crystal	space group	method	least unscreened plasma energy over polarisations [eV]
Sc4PdSnO	Cmcm	ML-DFT-r2SCAN	1.3
orthorhombic YIrBi	Amm2	ML-r2SCAN+rVV10	2.3
tetragonal MgHf₂Zn₂	P4/mbm	ML-DFT-r2SCAN	2.5
tetragonal Rh₂NU	P4mm	ML-DFT-r2SCAN	2.3
rhombohedral AuTeS	R3m	ML-DFT-r2SCAN	2.9
orthorhombic La₆YAl₂Co₄Sn₆	Pmma	ML-DFT-r2SCAN	1.2
rhombohedral NbMnCo₂Rh₂Al₂	R3m	ML-DFT-r2SCAN	1.8
tetragonal Sc₂Au₇Sn	P4̄m2	ML-DFT-r2SCAN	3.5
orthorhombic SrCo₅P₃	Cmcm	ML-DFT-r2SCAN	1.6
orthorhombic MgNi₂Ga₅	Immm	ML-DFT-r2SCAN	4.9
tetragonal LaTaZnIr₂	I4̄m2	ML-DFT-r2SCAN	3.2
tetragonal Ca₂PtIn	P4/mmm	ML-DFT-r2SCAN	5.4